Predictions of a model fitted to DFT for known or invented materials.

crystal & functional & remark & estimated Tauc gap energy ET [eV] \\
\hline
amorphous Si0.4B0.26Al0.22Y0.12O0.73N0.647 & ML-r2SCAN with HSE06's shift & a learned potential made the glass; this method failed a lab check & 4.78 \\
amorphous Ge33S46Se21 & ML-r2SCAN with HSE06's shift & a learned potential made the glass; this method failed a lab check & 1.99 \\
amorphous As33Ni8Se59 & ML-r2SCAN with HSE06's shift & a learned potential made the glass; this method failed a lab check & 1.54 \\
amorphous Ge30In18Se52 & ML-r2SCAN with HSE06's shift & a learned potential made the glass; this method failed a lab check & 0.77 \\
amorphous Hf67Al24Si5Ti4 oxide & ML-r2SCAN with HSE06's shift & a learned potential made the glass; this method failed a lab check & 4.63 \\
amorphous Sn51Ge27In15Ga7 oxide & ML-r2SCAN with HSE06's shift & a learned potential made the glass; this method failed a lab check & 2.54 \\
amorphous Ca0.63Al0.37O0.474N0.474 & ML-r2SCAN with HSE06's shift & a learned potential made the glass; this method failed a lab check & 3.17 \\
amorphous Ge30S35Te35 & ML-r2SCAN with HSE06's shift & a learned potential made the glass; this method failed a lab check & 0.91 \\
amorphous 51.5SiO2-27.8ZrO2-17.5CaO-3.1Al2O3 (mol%) & ML-r2SCAN with HSE06's shift & a learned potential made the glass; this method failed a lab check & 5.80 \\
amorphous Si46Mg34Bi20 oxide & ML-r2SCAN with HSE06's shift & a learned potential made the glass; this method failed a lab check & 4.55 \\
amorphous Pd51Al27Hf22 oxide & ML-r2SCAN with HSE06's shift & a learned potential made the glass; this method failed a lab check & 3.51 \\
amorphous Ta65Ti35 oxide & ML-r2SCAN with HSE06's shift & a learned potential made the glass; this method failed a lab check & 4.32 \\
amorphous Te89W11 oxide & ML-r2SCAN with HSE06's shift & a learned potential made the glass; this method failed a lab check & 3.51 \\
amorphous Ti21Te79 & ML-r2SCAN with HSE06's shift & a learned potential made the glass; this method failed a lab check & 0.84 \\
amorphous 52.3Ta2O5-31.2La2O3-16.5SiO2 (mol%) & ML-r2SCAN with HSE06's shift & a learned potential made the glass; this method failed a lab check & 5.00 \\
amorphous 51.9ZrO2-40TiO2-8.1Y2O3 (mol%) & ML-r2SCAN with HSE06's shift & a learned potential made the glass; this method failed a lab check & 4.35 \\